ML estimates for materials that may not exist (not simulated directly):

| Compound | Symmetry | Case | Theory | Result |
|---|---|---|---|---|
| tetragonal TlHf<sub>2</sub>Sb<sub>2</sub>O | P4/mbm | - | ML-r2SCAN meta-GGA | density 9.7 g/cm³ |
| orthorhombic Ba<sub>2</sub>Hf<sub>5</sub>Zn<sub>5</sub> | Pmmm | - | ML-r2SCAN meta-GGA | sunlight absorbed by an opaque piece 43.5 % |
| tetragonal Ga<sub>2</sub>SiTe | I-42d | - | ML-r2SCAN+rVV10 | Debye temperature of the mean phonon frequency 359 K |
| cubic Cu<sub>6</sub>SnWSe<sub>8</sub> | F-43m | for T = 300 K | ML-r2SCAN meta-GGA | isochoric heat capacity 1.75 MJ/(m³ K) |
| orthorhombic Mn<sub>3</sub>In<sub>2</sub>Ag<sub>8</sub>Pd<sub>3</sub> | Pnnm | - | ML-r2SCAN meta-GGA | unscreened plasma energy of free electrons 4.97 eV |
| Ba(AsF6)F | P-1 | - | ML-r2SCAN and r2SCAN+rVV10 | reflectance below the gap 0.0392 |
| rhombohedral Mn<sub>2</sub>Fe<sub>3</sub>Ge(PO<sub>4</sub>)<sub>6</sub> | R3 | - | ML-r2SCAN+U | predicted gap slope with log volume -0.89 eV |
| interface of Zn<sub>0.9375</sub>Hg<sub>0.0625</sub>Se with In<sub>0.1875</sub>Al<sub>0.25</sub>Ga<sub>0.5625</sub>As<sub>0.5</sub>P<sub>0.5</sub>, strained to GaAs (001) | - | - | ML-HSE06 with spin–orbit coupling | predicted second layer's gap 1.99 eV |
| C18H10Au4 | P-1 | - | ML-r2SCAN+rVV10 shifted to the HSE06 gap | predicted onset above band gap 0.175 eV |
| monoclinic Mg<sub>3</sub>AlW<sub>4</sub> | P2<sub>1</sub> | - | ML-r2SCAN meta-GGA | permittivity at 633 nm (ε2) 23.0 |
| orthorhombic Ta<sub>4</sub>Ge<sub>2</sub>C | Pbam | - | ML-r2SCAN meta-GGA | resistivity times mean free path along worst axis 29.1 ×10⁻¹⁶ Ω m² |
| cubic ScCoZnIn | F-43m | - | ML-r2SCAN meta-GGA | wavelength (dip in reflectance) 448 nm |